Rough figures, taken from calculations and perturbed at random

We ran approximate hybrid DFT (HSE06) on a defect pair of N on the O site and Sr on the Hf site (N(O)–Sr(Hf)) in polar orthorhombic HfO₂ (Pca2₁, no. 29) and found that its (+1/0) defect level above the top of the valence band is 1.54 eV.
We ran approximate hybrid DFT (HSE06) on a defect pair of Li on the Ga site and interstitial Li (Li(Ga)–Liᵢ) in beta-Ga₂O₃ (C2/m, no. 12) (remark: the host may rearrange around Li_Ga–Li_i(+2)) and found that its binding energy of the complex (Li(Ga)⁺¹ + Liᵢ⁺¹ → (Li(Ga)-Liᵢ)⁺², positive means attraction) is 0.72 eV.
We ran approximate hybrid DFT (HSE06) on a defect pair of P on the Si site and Sc on the Si site (P(Si)–Sc(Si)) in 4H-SiC and found that its binding energy of the complex (P(Si)⁺¹ + Sc(Si)⁰ → (P(Si)-Sc(Si))⁺¹, positive means attraction) is 0.3 eV.
When a defect pair of Hf on the Al site and La on the Al site (Hf(Al)–La(Al)) in α-Al₂O₃ is calculated with approximate hybrid DFT (HSE06), the binding energy of the complex (Hf(Al)⁻¹ + La(Al)⁰ → (Hf(Al)-La(Al))⁻¹, positive means attraction) is 0.84 eV.
We ran approximate hybrid DFT (HSE06) on a defect pair of Mg on the Si site and interstitial K (Mg(Si)–Kᵢ) in α-quartz SiO₂ (P3₂21, no. 154) and found that its binding energy of the complex (Mg(Si)⁻² + Kᵢ⁺¹ → (Mg(Si)-Kᵢ)⁻¹, positive means attraction) is 3.31 eV.
We ran approximate hybrid DFT (HSE06) on Sb on Si's site next to interstitial C in diamond cubic Si (Fd-3m) and found that its (+1/0) defect level above the top of the valence band is 0.51 eV.
When a defect pair of Mg on the Hf site and interstitial H (Mg(Hf)–Hᵢ) in ordered Hf₀.₅Zr₀.₅O₂ (Pc, no. 7) (chemically ordered alloy) is calculated with approximate hybrid DFT (HSE06) (remark: the host may rearrange around Mg_Hf–H_i(+2); a lower state of Mg_Hf–H_i(+2) may be missing; the host may rearrange around Mg_Hf–H_i(+1)), the (+2/+1) defect level above the top of the valence band is 0.43 eV.